Provenance: each value below was estimated by a machine-learned model emulating the named method, and none was calculated or measured. Some random noise has been added.

Within ML-estimated r2SCAN+rVV10, the relaxed separation work for an interface holding B at a dose of 1.1e15 cm^-2 between AgMg(110) and CuAl2-type W2B(101) (remark: this method has passed no lab check, and failed one on pairs that react) comes to 2.5 J/m².
Note on a vacant site bordered by three Bi in substitutional positions in Si: total binding energy (energy released on assembling the neutral cluster from isolated neutral defects) with ML-estimated HSE06 is about 5.6 eV.
For a system consisting of the W(110)/NbO(110) (niobium monoxide structure) interface with Cl at an areal density of 11.0 nm^-2 (remark: this method has passed no lab check, and failed one on pairs that react), the ML-estimated r2SCAN+rVV10 relaxed adhesion energy (work per area to split the interface, minimized over which surface keeps the impurity) is 1.66 J/m².
Our ML-estimated HSE06 estimate of the defect-defect binding energy for the 1NN complex of Mg on the Ga sublattice with substitutional As on the O site in β-Ga2O3 (remark: all defects neutral) is 0.5 eV.
The short answer is that the ML-estimated HSE06 neutral-pair binding energy for Ga on the Si sublattice next to Ag at a site normally held by Si in SiGe (F-43m) is 0.3 eV.
With the ML-estimated HSE06 functional, the neutral complex binding energy for Fe at an interstitial site adjacent to one Al atom in place of a host W atom in bulk 2H-WS2 works out to about 1.1 eV.
ML-estimated HSE06 binding energy (neutral pair relative to its separate neutral parts, positive if bound) for a single La atom replacing Si in the first coordination shell of interstitial O in Si (Fd-3m): 1.5 eV.
